Estimates from a network trained on simulations for possibly hypothetical materials (not calculations):

When the ScPt(110) [Pm-3m]/Ba2ZnAs2(010) [Ibam] interface is calculated with ML-r2SCAN+rVV10 (remark: this method failed a lab check), the work of interfacial separation is 1.0 J m-2.
When the Nb5Se4(110) [I4/m]/GdNbO4(110) [C2/c] interface is calculated with ML-r2SCAN+rVV10 (remark: this method failed a lab check), the work of interfacial separation is 0.9 J m-2.
We ran ML-r2SCAN+rVV10 on the YbHg(100) [Pm-3m]/Ba3W2O9(11-23) [R-3c] interface (remark: this method failed a lab check) and found that its work of interfacial separation is 1.6 J m-2.
When Fm-3m Rh2P(100) on Pnma Ni2Si(001) is calculated with ML-r2SCAN+rVV10 (remark: this method failed a lab check), the work of interfacial separation is 4.7 J m-2.
We ran ML-r2SCAN+rVV10 on the FeB(110) [Pnma]/MgS(100) [Fm-3m] interface (remark: this method failed a lab check) and found that its work of interfacial separation is 0.9 J m-2.
We ran ML-r2SCAN+rVV10 on the ScPt(110) [Pm-3m]/BAs(111)B [F-43m] interface (remark: this method failed a lab check) and found that its work of interfacial separation is 2.4 J m-2.
When the YB2(11-20) [P6/mmm]/CsS(011) [Immm] interface is calculated with ML-r2SCAN+rVV10 (remark: this method failed a lab check), the work of interfacial separation is 1.1 J m-2.
When P-4m2 InGaAs2(100) [zincblende (110)] on P-421m BaS3(101) is calculated with ML-r2SCAN+rVV10 (remark: this method failed a lab check), the work of interfacial separation is 0.6 J m-2.
We ran ML-r2SCAN+rVV10 on the NdPt2(111) [Fd-3m]/ZnSiO3(11-20) [R3c] interface (remark: this method failed a lab check) and found that its work of interfacial separation is 2.6 J m-2.
When the WN(0001) [P-6m2]/Bi2O2Se(112) [I4/mmm] interface is calculated with ML-r2SCAN+rVV10 (remark: this method failed a lab check), the work of interfacial separation is 2.9 J m-2.
When the PrSF(001) [P4/nmm]/AgScSe2(10-12) [P-3m1] interface is calculated with ML-r2SCAN+rVV10 (remark: this method failed a lab check), the work of interfacial separation is 0.8 J m-2.
When the MgO2H2(0001) [P-3m1]/LaP(100) [Fm-3m] interface is calculated with ML-r2SCAN+rVV10 (remark: this method failed a lab check), the work of interfacial separation is 0.4 J m-2.
When Fd-3m La2Zr2O7(110) on P-3m1 SrMg2N2(10-11) is calculated with ML-r2SCAN+rVV10 (remark: this method failed a lab check), the work of interfacial separation is 1.0 J m-2.
When Fm-3m HoTe(100) on F-43m BN(110) is calculated with ML-r2SCAN+rVV10 (remark: this method failed a lab check), the work of interfacial separation is 0.7 J m-2.
We ran ML-r2SCAN+rVV10 on the Ti2AlC(0001) [P63/mmc]/CaZn2As2(10-11) [P-3m1] interface (remark: this method failed a lab check) and found that its work of interfacial separation is 2.3 J m-2.
We ran ML-r2SCAN+rVV10 on the ZnSe(110) [F-43m]/Nb3Au(100) [Pm-3n] interface (remark: this method failed a lab check) and found that its work of interfacial separation is 2.1 J m-2.
When the RbF(100) [Fm-3m]/MgSe(100) [Fm-3m] interface is calculated with ML-r2SCAN+rVV10 (remark: this method failed a lab check), the work of interfacial separation is 0.4 J m-2.
We ran ML-r2SCAN+rVV10 on Pm-3m CsCl(110) on P3121 GeO2(10-11) (remark: this method failed a lab check) and found that its work of interfacial separation is 0.6 J m-2.
We ran ML-r2SCAN+rVV10 on the NbFeSb(110) [F-43m]/Ge(100) [Fd-3m] interface, fit 2 (remark: this method failed a lab check) and found that its work of interfacial separation is 2.4 J m-2.
When the SrPd2(111) [Fd-3m]/NbAu2(10-11) [P6/mmm] interface is calculated with ML-r2SCAN+rVV10 (remark: this method failed a lab check), the work of interfacial separation is 2.5 J m-2.
When P6422 TaSi2(0001) on R-3c Al2O3(11-23) is calculated with ML-r2SCAN+rVV10 (remark: this method failed a lab check), the work of interfacial separation is 1.8 J m-2.
When P2/c InNbO4(110) on Pm-3m BaSnO3(110) is calculated with ML-r2SCAN+rVV10 (remark: this method failed a lab check), the work of interfacial separation is 1.8 J m-2.
We ran ML-r2SCAN+rVV10 on the Co2MnSi(111) [Fm-3m]/CdZnTe2(100) [P-4m2] [zincblende (110)] interface (remark: this method failed a lab check) and found that its work of interfacial separation is 1.9 J m-2.
We ran ML-r2SCAN+rVV10 on the Li3P(0001) [P63/mmc]/RuAl2(111) [Fddd] interface, fit 3 (remark: this method failed a lab check) and found that its work of interfacial separation is 1.4 J m-2.
We ran ML-r2SCAN+rVV10 on the HfS2(0001) [P-3m1]/ZrO2(001) [P42/nmc] interface (remark: this method failed a lab check) and found that its work of interfacial separation is 0.3 J m-2.
When the CaSe(100) [Fm-3m]/YScO3(100) [Pnma] interface is calculated with ML-r2SCAN+rVV10 (remark: this method failed a lab check), the work of interfacial separation is 0.8 J m-2.
When the LaSe(100) [Fm-3m]/Ba2ZnO3(001) [C2/c] interface is calculated with ML-r2SCAN+rVV10 (remark: this method failed a lab check), the work of interfacial separation is 0.8 J m-2.
When the ZnTe(110) [F-43m]/YPtSb(110) [F-43m] interface is calculated with ML-r2SCAN+rVV10 (remark: this method failed a lab check), the work of interfacial separation is 1.2 J m-2.
We ran ML-r2SCAN+rVV10 on the ZrO2(111) [Fm-3m]/LaAlO3(10-11) [R-3c] interface, fit 2 (remark: this method failed a lab check) and found that its work of interfacial separation is 1.5 J m-2.
We ran ML-r2SCAN+rVV10 on the GdScO3(100) [Pnma]/AgCuS(010) [Cmcm] interface (remark: this method failed a lab check) and found that its work of interfacial separation is 1.0 J m-2.
We ran ML-r2SCAN+rVV10 on the RbSmO2(10-14) [R-3m]/InP(100) [F-43m] interface, fit 2 (remark: this method failed a lab check) and found that its work of interfacial separation is 0.9 J m-2.
We ran ML-r2SCAN+rVV10 on the LaInO3(001) [Pnma]/ZnS(110) [F-43m] interface (remark: this method failed a lab check) and found that its work of interfacial separation is 1.3 J m-2.